RbLiIClF12 [P-1]
functional: ML-r2SCAN+rVV10
formation enthalpy: -1.72 eV atom⁻¹